Learned estimates of DFT results for materials that may not exist

| compound | symmetry | theory | bulk resistivity at room temperature [micro-ohm cm] |
|---|---|---|---|
| PtRu3 | Pm-3m | ML-r2SCAN | 10.4 |